# Properties predicted by machine learning for real and hypothetical materials (not simulated directly)

## amorphous Ga68Sc32 oxide
ML-r2SCAN meta-GGA results
remark: a learned potential made the glass
predicted bandgap energy with band tails included: 3.49 eV

## amorphous Sc45Ga45Mg10 oxide
ML-HSE06 hybrid DFT results
remark: a learned potential made the glass
predicted bandgap energy with band tails included: 4.65 eV